Machine-learning estimates, not calculations

| Compound | Symmetry | Case | Functional | Remark | Result |
|---|---|---|---|---|---|
| α-Al2O3 | - | complex of Sn on the Al sublattice and C on the O sublattice at nearest-neighbour separation | ML-estimated HSE06 | - | binding energy (positive if they attract) (C_O(-1) + Sn_Al(+1) → C_O–Sn_Al(0)) 1.76 eV |
| In2O3 | - | As substituting In and migrating via a In vacancy [-1], bixbyite | estimated r2SCAN | - | migration barrier 2.61 eV |
| wurtzite AlN | P63mc | Sn occupying one Al site next to Li at a site normally held by Al | ML-estimated HSE06 | shallow levels aren't counted | transition level below conduction band (+2/+1) 5.6 eV |
| 4H-SiC | - | substitutional Cl on the Si site with F on the C sublattice as its nearest neighbour | ML-HSE06 | - | energy lowering upon pairing, Cl_Si(0) + F_C(+1) → Cl_Si–F_C(+1) 3.1 eV |
| monoclinic HfO2 | - | La_Hf-F_i complex | ML-predicted HSE06 | shallow levels aren't counted | distance of the +1/0 level below the conduction band 5.28 eV |
| Si3N4 | - | Ag(i) with charge +2, β-phase | ML-predicted r2SCAN | - | kinetic barrier to long-range diffusion 0.13 eV |
| tetragonal ZrO2 | - | S on the O site paired with a O vacancy in charge state 0 | ML-predicted r2SCAN | - | migration barrier 2.68 eV |
| α-quartz SiO2 | - | first-neighbour pair formed by the Sn-on-Si substitution and a vacant Si site | ML-estimated HSE06 | - | binding energy at E_F = mid-gap 2.23 eV |